Machine-learning estimates, not calculations

surrogate HSE06 gives Ca occupying one Ga site adjacent to substitutional Ba on the Ga site in monoclinic Ga2O3 a binding energy for Ba_Ga(-1) + Ca_Ga(-1) → Ba_Ga–Ca_Ga(-2) of -0.17 eV.
ML-estimated HSE06 predicts that a single H interstitial in the first coordination shell of an extra Be atom between lattice sites in 4H-SiC [P63mc] has a neutral binding energy of 2.02 eV.
ML-estimated HSE06 predicts that the Cl_O-Mo_Sr complex in tetragonal SrTiO3 has a reaction energy gain for Cl_O(+1) + Mo_Sr(0) → Cl_O–Mo_Sr(+1) of 0.28 eV.
ML-predicted HSE06 gives Br in place of one O atom next to a C atom at an interstitial site in monoclinic HfO2 [P21/c] a binding energy of the neutral pair of 2.37 eV.
estimated HSE06 predicts that one F atom in an interstitial position next to one Sc atom in place of a host Si atom in α-quartz SiO2 [P3221] has a pair binding energy (Sc_Si(0) + F_i(+1) → Sc_Si–F_i(+1)) of 1.17 eV.
ML-HSE06 predicts that the C_O-Mn_La complex in hexagonal La2O3 has an energy lowering upon pairing, C_O(-1) + Mn_La(-1) → C_O–Mn_La(-2) of 0.9 eV.
ML-predicted HSE06 gives a tellurium atom occupying an oxygen site beside nitrogen replacing an oxygen atom in alpha-Al2O3 [R-3c] a complex binding energy for total charge -1 of 0.15 eV.
ML-HSE06 predicts that substitutional Ge on the In site with La at a site normally held by In as its nearest neighbour in bixbyite In2O3 [Ia-3] has a complex binding energy, Ge_In(+1) + La_In(+1) → Ge_In–La_In(+2) of 0.11 eV.
ML-estimated HSE06 gives a Co atom at an interstitial site beside Sc on the Ga site in CuAu-type InGaAs2 (an ordered alloy) a binding energy, neutral complex from neutral partners of 0.16 eV.
estimated HSE06 gives the first-neighbour pair formed by the Al-on-W substitution and the Se_S substitutional defect in 2H-WS2 [P63/mmc] a defect-pair binding energy for Al_W(-3) + Se_S(0) → Al_W–Se_S(-3) of -0.07 eV.
ML-predicted HSE06 gives a nearest-neighbor pair of a N_i interstitial and a Pd_C substitution in diamond a fixed-charge binding energy (q = +1) of 2.95 eV.
ML-predicted HSE06 gives substitutional As on the Si site and an extra Si atom between lattice sites side by side in zinc-blende SiGe [F-43m] (an ordered alloy) a binding energy (positive if they attract) (between neutral defects) of 0.38 eV.